Q: What does ML-DFT-r2SCAN give for Si0.83Ta0.17O1.043N0.695 glass (remark: a learned potential made the glass)?
A: The ΔEf is -2.05 eV per atom.

Task: estimate the ML-DFT-r2SCAN result for Ce2Co2Si2C(001) surface (space group C2/m).
Answer: surface energy per unit area 1.12 J/m2